Machine-learning estimates for possibly hypothetical materials (not calculations):

When an oxygen vacancy defect (Vac(O)) in ZnY2O4 (Fd-3m) is calculated with ML-r2SCAN with HSE06 band edges (remark: further charges may be stable), the ε(+/0) − E_v is 3.39 eV.
When Ra migration by the vacancy mechanism in RaSO4 (P21/c) (charge: 2, path: the easiest) is calculated with ML-r2SCAN on a learned potential's paths, the activation barrier for hopping is 1.58 eV.
We ran ML-r2SCAN+rVV10 with HSE06 band edges on R-3m Ti5Al2C3(0001) on Fm-3m LuN(100) (remark: this method failed a lab check) and found that its E_c − E_F at the interface is -0.14 eV.
When a neutral O vacancy in LiKTa2Te2O12 (Imm2) (O-rich) is calculated with ML-r2SCAN meta-GGA, the formation energy is 2.29 eV.
We ran ML-r2SCAN meta-GGA on the a-SiO2/yttrium oxide/a-HfO2 heterostructure with an interlayer cation sheet density of 3.6×10¹⁴ cm⁻² (remark: a learned potential made the glass; this method failed a lab check; the HfO2 is largely crystalline) and found that its threshold-voltage change (ΔV_TH) is -0.389 V.
When a (103)-oriented surface of Sc2TiN3 (Immm) is calculated with ML-r2SCAN meta-GGA, the specific surface energy is 1.41 J m-2.
When Fe3Sb4As2O18 (Fm-3) is calculated with ML-r2SCAN+U (remark: without LO-TO splitting), the top zone-centre optical mode is 802 cm⁻¹.
We ran ML-r2SCAN meta-GGA on BaCdO2 (P3221) and found that its modulus of rigidity is 23.1 GPa.